ML estimates for known or invented materials

MgCd2NiTeSe3 (F222, #22) / ML-r2SCAN+rVV10 / G-modulus 15 GPa